This document contains no calculations or measurements, only machine-learned estimates of what each named method would give. Some random noise has been added.

For substitutional Y on the Si site and one Cu atom in place of a host Si atom on neighbouring sites in SiC (P63mc), we find the ML-HSE06 binding energy (separated minus paired, all defects neutral) to be 0.5 eV.
The entry for substitutional Y on the In site as a nearest neighbour of a vacancy on the As sublattice in InGaAs2 records the ML-HSE06 neutral binding energy (referenced to the two isolated neutral defects, positive if pairing is favoured) as 0.4 eV.
We report the ML-HSE06 pair dissociation energy (energy needed to split the neutral pair into isolated neutral defects) for substitutional Te on the N site next to vanadium at a site normally held by Ga in wurtzite GaN as 0.3 eV.
Method: ML-r2SCAN; property: relaxed work of separation; structure: the interface between In(101) and TiSi2(010) (C54 structure) containing Si at a coverage of 1/3 ML (remark: not checked against measurements); value: 1.2 J/m2.
In the case of the O_i defect at an interface site in the amorphous Sc0.9Al0.1O1.5/Si(001) stack (remark: an idealized interface; a learned potential made the glass), the segregation energy (final minus initial energy as the dopant leaves the semiconductor interior for the best interface site) from ML-r2SCAN is -1.11 eV.
When one Bi atom in place of a host Se atom immediately neighbouring one Fe atom adsorbed on the sheet in monolayer MoSe2 is treated with ML-HSE06, the pair binding strength (energy by which the neutral pair lies below its separate neutral constituents) is 0.6 eV.
We consider As at a site normally held by S as a nearest neighbour of Sc substituting for W in monolayer WS2, for which the ML-HSE06 pair dissociation energy (energy needed to split the neutral pair into isolated neutral defects) is 0.76 eV.
Note that the ML-HSE06 pair stabilization energy (energy saved by combining two neutral defects into a neutral complex) for a defect pair in C (Fd-3m) with one Ru atom in an interstitial position next to a single N interstitial is 5.95 eV.
In ML-r2SCAN, the dopant segregation energy associated with the Ag_i defect at the junction of Cd and Si(110) (remark: an idealized interface) is -2.6 eV.
As for fluorite-type CaF2(111) covered first with S at 3.5 atoms per nm² and then with Sn(100) (remark: this method failed a lab check: a work of adhesion's change between two substrates), the work of adhesion (energy per area to part the interface into relaxed surfaces, leaving the impurity where the energy is lower) with ML-r2SCAN+rVV10 comes out at 0.24 J/m2.
At the ML-HSE06 level, the defect-defect binding energy for Co on a host lattice site and Mg substituting for Ge in adjacent positions in the Ge lattice (remark: all defects neutral) is about 1.1 eV.
Going by ML-r2SCAN, the energy of segregation (dopant at the optimal interface site minus dopant in the semiconductor) for one Be atom in place of a host Si atom placed at the amorphous Y0.8Al0.2O1.5-on-Si(001) interface (remark: an idealized interface; a learned potential made the glass) should be about -1.09 eV.
ML-r2SCAN predicts the interface segregation energy (lowest-energy interface site minus semiconductor bulk site) for Cd on Si(001) with the C interstitial at the interface (remark: an idealized interface) to be -0.9 eV.
The value we adopt for the ML-r2SCAN segregation energy (minimum dopant energy over interface sites minus its energy within the semiconductor) of HfSi2 (C49) on Ge(001) with the B interstitial at the interface (remark: an idealized interface) is -4.29 eV.
This section concerns substitutional C on the Ge site located at the Ge(110)/La boundary (remark: an idealized interface), whose bulk-to-interface transfer energy (dopant energy at the best interface site minus that in the semiconductor) in ML-r2SCAN is -0.8 eV.
